# Approximate values from a learned model for known or invented materials

We ran ML-r2SCAN+rVV10 with HSE06 band edges on P-3m1 HfS2(0001) on I4/mmm Bi2O2Se(103) and found that its valence band offset of HfS₂ with respect to Bi₂O₂Se is -1.05 eV.
When tetragonal YSi₂ (001) grown on BaAu₂P₄ (001) is calculated with ML-r2SCAN+rVV10 (remark: this method failed a lab check), the work of separation (WoS) is 1.62 J/m^2.
When Ti₀.₈B₀.₂O₁.₆₃N₀.₁₈ on a WS₂ monolayer substrate is calculated with ML-r2SCAN with hybrid band edges (remark: a learned potential made the glass; this method failed a lab check), the conduction band offset of Ti₀.₈B₀.₂O₁.₆₃N₀.₁₈ with respect to WS₂ is 0.10 eV.
When Mg₆Ni₅O₁₅ in R32 is calculated with ML-r2SCAN+U and HSE06, the εs is 10.1.
When SrCa6MnSi4 in Pmc21 is calculated with ML-hybrid DFT (HSE06), the predicted E_gap is 0.64 eV.
We ran ML-DFT (r2SCAN) on Ba6Co2CuBiSb2O18 in P-1 and found that its formation energy per atom is -2.07 eV/atom.
When SnV2O6 in P42/mnm is calculated with ML-hybrid DFT (HSE06), the predicted E_gap is 2.34 eV.
When Au₁₀Ga₂Sr in Fmmm is calculated with ML-DFT (r2SCAN), the B0 is 111 GPa.